These calculated values have been blurred a little, so none is exact

hexagonal GaN, complex formed by an interstitial lithium atom and a carbon substitutional on nitrogen by approximate HSE → binding energy for Fermi energy at the conduction band edge (energy cost of separating the pair) 0.52 eV